Rough figures, taken from calculations and perturbed at random.

For the association energy (energy cost of separating the pair) for neutral defects of the nitrogen–nitrogen complex (N_O–N_O) in theta-alumina, approximate HSE yields 1.9 eV.
Our approximate HSE06 + spin-orbit coupling estimate of the dopant segregation energy referenced to the bulk for the Ga-doped a-Co0.50Si0.50/Si contact (sample 3, dopant on Si site 4 in plane 3, with 4 Si neighbors) is about -0.79 eV.
The approximate PBE0 result for the association energy (energy cost of separating the pair) for In_Ga^{×} + N_O^{••••} -> (In_Ga–N_O)^{••••} of the indium–nitrogen complex (In_Ga–N_O) in beta-gallium oxide (remark: In_Ga–N_O(+4) can rearrange into a lower defect; In_Ga–N_O(+4) has rearranged away from the named sites; In_Ga–N_O(+4) may not be converged; the host may rearrange around In_Ga–N_O(+4)) is about -1.57 eV.
The valence band lineup (InGaN2 measured from MgB7) for an InGaN2(100) [Pmc2_1] [wurtzite (11-20)]/MgB7(001) [Imma] junction, according to approximate r2SCAN+rVV10 with HSE06 band edges, is about -0.69 eV.
For the vacancy–vacancy complex (V_Te–V_Te) in zinc blende ZnTe (remark: v_Te–v_Te can rearrange into a lower defect), approximate HSE gives the metastable Ec − ε(+1/0) as about 1.36 eV.
The approximate HSE result for the (0 0 1) in-plane migration barrier of sodium interstitial migration in trigonal lanthanum oxide (P-3m1, hexagonal, singly positive) is 1.3 eV.
The table lists the approximate HSE06 + spin-orbit coupling valence band lineup (In0.8125Al0.1875As0.625P0.375 measured from InAs) for the In0.8125Al0.1875As0.625P0.375/InAs heterojunction (substrate: AlAs0.1875Sb0.8125(001)) as about -0.15 eV.
The entry for Zn_Ge at the GaAs/Ge(001) heterointerface (0.78·10¹⁴ at./cm²) records the approximate r²SCAN solute segregation energy ΔE_seg referenced to a bulk-like site in Ge as about -0.8 eV.
For N on O's site next to Na on Mg's site in MgO (Fm-3m), we find the approximate HSE association energy (energy cost of separating the pair) for neutral defects to be about 1.80 eV.
For the ΔΦBn of the gallium impurity replacing the silicon atom at site 1 (surrounded by 4 Si) in atomic layer 3 of sample 3 of an amorphous Ti0.62(Si,Ge)0.38 contact to Si0.5Ge0.5, approximate HSE06 + spin-orbit coupling yields 0.50 eV.
If you need the segregation energy from bulk Si0.75Ge0.25 for interstitial Na at the Si/Si0.75Ge0.25(001) interface (1.66·10¹⁴ at./cm²) (remark: the alloy is an ordered stand-in), approximate HSE gives 0.0 eV.
Note that the approximate HSE segregation energy from bulk InP for Se in place of As or P at the interface of In0.5Al0.5As on InP(001) (1.43×10¹⁴ per cm²) is about 0.1 eV.
Result for an InSe(0001) [R3m]/Pb3O4(110) [Pbam] junction, approximate r2SCAN+rVV10 with HSE06 band edges level, valence band lineup (InSe measured from Pb3O4): 0.27 eV.
The predicted Eb (solute–vacancy, positive = attractive) for the gold–vacancy pair moving on the niobium sublattice in cubic niobium (Im-3m, bcc), using approximate r²SCAN, is about 0.27 eV.
